To the reader: each result here is what a machine-learned model estimates the named functional would give, not a calculation or measurement. Some random noise has been added.

For an extra Cl atom between lattice sites as a nearest neighbour of one Sc atom in place of a host Ga atom in GaAs, the binding energy (separated minus paired, all defects neutral) at the ML-estimated HSE06 level of theory is 0.8 eV.
Entry for the Br_O substitutional defect adjacent to Ba at a site normally held by In in In2O3 (remark: all defects neutral): ML-estimated HSE06 defect-defect binding energy = 3.0 eV.
For the defect-pair binding energy (all species neutral, positive for attraction) for the first-neighbour pair formed by one Na atom in place of a host C atom and a substitutional Bi atom in C, the ML-estimated HSE06 value is 7.8 eV.
For an empty Se lattice site next to the Cr-on-Zn substitution in ZnSe, the defect binding energy (pair and separate parts all uncharged, positive means bound) at the ML-estimated HSE06 level of theory is 0.5 eV.
In the ML-estimated HSE06 description of a complex of the Pd-on-Zr substitution and a single H atom replacing O at nearest-neighbour separation in monoclinic ZrO2, the pair binding energy (energy of the isolated neutral defects minus that of the neutral pair) is 1.7 eV.
For substitutional S on the O site in the first coordination shell of As at a site normally held by O in rhombohedral LaAlO3, the binding energy (energy released when two neutral defects form a neutral pair) at the ML-estimated HSE06 level of theory is 1.1 eV.
System: the Al_i defect as a nearest neighbour of an interstitial Zr atom in GaAs (F-43m); functional: ML-estimated HSE06; neutral binding energy (referenced to the two isolated neutral defects, positive if pairing is favoured): about 0.65 eV.
